At the ML-DFT-r2SCAN level, the (0001) face of La7Fe19Si7AsP7 (space group R3m) shows an E_vac − EF of 3.07 eV.